Approximate values from a learned model for materials that may not exist (not first-principles results):

Task: estimate the ML-r2SCAN result for ZnSn4Ge7Pt8 (I-42m).
Answer: A^U 0.52

Task: estimate the ML-r2SCAN result for GdMn4Al6Fe2Co3 (P4/mmm).
Answer: average interband contribution to Im(ε) in the 800–2500 nm range 33.7

Task: estimate the ML-r2SCAN result for hexagonal Pd5Zn4Mn5Y4 (P-6m2).
Answer: hyperbolic window width 0.000 eV

Q: What does ML-r²SCAN+rVV10 shifted to the HSE06 gap give for monoclinic C11H12Cl3NO3 (P21/c)?
A: The direct optical absorption coefficient α at λ = 589 nm is 0.0 per μm.

Q: What does ML-r2SCAN give for Ca2GaNbO6 (P21/c)?
A: The ionic dielectric constant is 23.8.

Q: What does ML-HSE06 give for Ag2CrSe4 (I-42m)?
A: The predicted direct gap Eg^dir is 1.02 eV.

Q: What does ML-r²SCAN+rVV10 give for a fcc Th (100)/cubic GaP (110) junction?
A: The potential step due to the interface dipole is -1.18 eV.

Task: estimate the ML-r²SCAN+U and HSE06 result for triclinic Co5Fe3P6O24 (P-1).
Answer: frequency of the most intense IR-active phonon 1018 1/cm

Q: What does ML-r2SCAN give for tetragonal Sn2ZrYSb2 (P4mm)?
A: The density of states at the Fermi level is 0.302 per eV per atom.

Task: estimate the ML-r²SCAN+rVV10 result for amorphous GaGeS (atomic ratio Ga:Ge:S = 14:27:59) (remark: a learned potential made the glass).
Answer: mean coordination number ⟨r⟩ 2.9

Q: What does ML-r²SCAN+rVV10 shifted to the HSE06 gap give for monoclinic DyCa2NaSe4 (P2/m)?
A: The n at 589 nm is 2.44.

Q: What does ML-r²SCAN+rVV10 give for Si15H33C9N3O4 (P-1)?
A: The vl is 4.26 km s⁻¹.